Compound & Theory & Remark & Schottky barrier to the conduction band [eV] \\
\hline
Tl (10-10) contact to 1L phosphorene & ML-r2SCAN+rVV10 with HSE06 band edges & this method failed a lab check & 0.31 \\